Surrogate-model predictions

According to surrogate HSE06 hybrid DFT, the (N_{i} + Be_{i}) complex in diamond cubic elemental silicon has a binding energy E_b (energy released on pairing) for neutral pair from neutral constituents of 1.74 eV. According to ML-predicted HSE06 hybrid DFT, the (Va_{Hf} + Se_{O}) complex in monoclinic hafnium(IV) oxide (P2_1/c) (remark: shallow levels aren't counted) has a charge-state transition level (2+/4+) referenced to the VBM of 1.49 eV. At the ML-predicted HSE06 hybrid DFT level, the (Y_{In} + Ge_{In}) complex in c-diindium trioxide shows a binding energy E_b (energy released on pairing) for Ge_{In}^• + Y_{In}^× -> (Ge_{In}-Y_{In})^• of 0.08 eV. According to ML-HSE06 hybrid DFT, the (Zn_{Ti} + O_{Sr}) complex in tetragonal strontium titanium trioxide has a binding energy E_b (energy released on pairing) for O_{Sr}^• + Zn_{Ti}′′ -> (O_{Sr}-Zn_{Ti})′ of 0.38 eV. At the ML-predicted HSE06 hybrid DFT level, the (P_{Zn} + P_{O}) complex in B4 zinc monoxide (remark: shallow levels aren't counted) shows a charge-state transition level (0/2+) referenced to the VBM of 2.23 eV. According to ML-HSE06 hybrid DFT, the (Va_{Si} + S_{N}) complex in beta-trisilicon tetranitride (remark: shallow levels aren't counted) has a charge-state transition level (0/+) referenced to the VBM of 0.69 eV. At the ML-estimated HSE06 hybrid DFT level, the (Va_{In} + Va_{Ga}) complex in InGaZnO4 (indium gallium zinc oxide) (P2/m) (alloy in an ordered configuration) shows a binding energy E_b (energy released on pairing) for n-type limit, E_F = E_c of -2.15 eV. At the ML-HSE06 hybrid DFT level, the (Cu_{i} + As_{Al}) complex in theta-aluminum(III) oxide (remark: shallow levels aren't counted) shows a charge-state transition level (3+/4+) referenced to the VBM of 1.33 eV. At the ML-estimated HSE06 hybrid DFT level, the (O_{i} + P_{Be}) complex in bromellite (beryllium monoxide) shows a binding energy E_b (energy released on pairing) for P_{Be}′ + O_{i}′′ -> (P_{Be}-O_{i})′′′ of 0.94 eV. At the estimated HSE06 hybrid DFT level, the (Mn_{i} + H_{i}) complex in beta-gallium sesquioxide (C2/m) shows a binding energy E_b (energy released on pairing) for H_{i}^• + Mn_{i}^•• -> (H_{i}-Mn_{i})^••• of -0.61 eV. According to estimated HSE06 hybrid DFT, As on B's site next to Ba on B's site in cubic BAs (F-43m) (remark: shallow levels aren't counted) has a charge-state transition level (0/+) referenced to the VBM of 1.34 eV. At the ML-estimated HSE06 hybrid DFT level, the (Li_{i} + Be_{i}) complex in w-aluminium nitride shows a binding energy E_b (energy released on pairing) for n-type limit, E_F = E_c of 0.8 eV. According to surrogate HSE06 hybrid DFT, the (K_{i} + Cl_{O}) complex in monoclinic zirconium(IV) oxide (P2_1/c) has a binding energy E_b (energy released on pairing) for Cl_{O}′ + K_{i}^• -> (Cl_{O}-K_{i})^× of 0.52 eV. At the ML-estimated HSE06 hybrid DFT level, the (N_{i} + Br_{S}) complex in 2H-tungsten(IV) sulfide shows a binding energy E_b (energy released on pairing) for Br_{S}^• + N_{i}′ -> (Br_{S}-N_{i})^× of 0.7 eV. According to ML-estimated HSE06 hybrid DFT, the (Sc_{Hf} + Ca_{Hf}) complex in ordered Hf0.5Zr0.5O2 (Pc) (alloy in an ordered configuration) (remark: shallow levels aren't counted) has a charge-state transition level (-/0) referenced to the VBM of 0.97 eV. According to estimated HSE06 hybrid DFT, the (Sn_{Ge} + Ag_{Ge}) complex in diamond-cubic germanium (remark: shallow levels aren't counted) has a charge-state transition level (2-/-) referenced to the VBM of 0.67 eV.